Predictions of a model fitted to DFT for known or invented materials (not simulated directly):

Calculations on rhombohedral Pt3NiDyC5 in R3m with ML-r2SCAN+rVV10 yield a shear modulus of 83 GPa.
With ML-r2SCAN, we obtain for cubic TaRu2Ge in Fm-3m a shear modulus of 66 GPa.
With ML-r2SCAN+rVV10, we obtain for triclinic Sn3Y2BaTeSe7 in P1 a shear modulus of 20.4 GPa.
Calculations on Cd2In3Mg3O12 in I213 with ML-r2SCAN yield a shear modulus of 42.8 GPa.
With ML-r2SCAN+U, we obtain for monoclinic MnCoSi2O6 in C2/c a shear modulus of 57 GPa.
With ML-r2SCAN, we obtain for La2Tm5InRu6Rh3 in P-4m2 a shear modulus of 46.4 GPa.
With ML-PBEsol, we obtain for hexagonal Hf5Si3Ru in P63/mcm a shear modulus of 80 GPa.
Calculations on hexagonal SnCoAl3 in P63/mmc with ML-r2SCAN yield a shear modulus of 47.6 GPa.
Calculations on trigonal Si3Pd4O3 in P3m1 with ML-r2SCAN yield a shear modulus of 37.7 GPa.
Calculations on tetragonal Co2In3La36Si23 in P-4m2 with ML-r2SCAN yield a shear modulus of 30.6 GPa.
With ML-r2SCAN, we obtain for trigonal Sn4Pt3Pd in P-3m1 a shear modulus of 43.6 GPa.
With ML-r2SCAN, we obtain for FeBe4Ge in F-43m a shear modulus of 133 GPa.
With ML-r2SCAN, we obtain for Zr2Ti3PtC2 in Pmmn a shear modulus of 90 GPa.
Calculations on tetragonal Al4MgAg3Ca2 in P-4m2 with ML-r2SCAN yield a shear modulus of 22.5 GPa.
With ML-r2SCAN, we obtain for monoclinic Pt6Cd2Mg4Ca6Sr3 in C2/m a shear modulus of 20.7 GPa.
With ML-PBEsol, we obtain for tetragonal HfMg in P4/mmm a shear modulus of 37.2 GPa.